Estimates, from a fitted model

For each compound: ML-estimated band gap [eV]; ML-estimated total thermal conductivity [W/(cm K)]; ML-estimated mean atomic volume [Å³ per atom]; ML-estimated bulk modulus [GPa]; ML-estimated formation enthalpy [eV/at.]
Li0.4Sc0.04Al2.36Cd0.2Te4 | 2.00 0.015 31.0 28.8 -0.68
ZnAgAs | 0.43 0.016 18.55 75 -0.13
Zr1.4Ta0.6N3.03O0.12 | 1.84 0.046 11.44 234 -1.62
Li3ZnPtN3 | 1.60 0.056 10.07 105 -0.38
CdAs2H6S7 | 3.01 0.011 17.90 15.7 -0.24
Pb2Cu(TeO3)3 | 2.43 0.013 15.85 44.4 -1.17
As0.5P1.5S3 | 2.63 0.020 24.0 13.2 -0.28
RbGeS6 | 2.66 0.010 26.2 16.0 -0.56
Ba2FeAlSe5 | 1.22 0.009 27.8 37.6 -1.49
Zn0.79Mn0.21Te | 2.24 0.040 28.6 45.2 -0.57
KSn0.6O0.4Br3 | 2.06 0.0048 32.0 14.6 -1.39
Zn0.3Cd2.7P2 | 0.79 0.021 22.5 65 -0.22
SrFe3O4 | 1.10 0.036 12.36 109 -1.86
Ag3LiTe2 | 0.64 0.0036 22.9 43.8 -0.38
Ni0.19Zn0.81GeO2 | 2.97 0.022 13.46 82 -1.57
RbZn10B6O18F3 | 3.63 0.030 12.21 79 -2.29